{"compound": "Cd3UCe2H3F18", "space_group": "No. 6", "method": "ML-r2SCAN+rVV10", "formation energy per atom [eV/atom]": -3.14}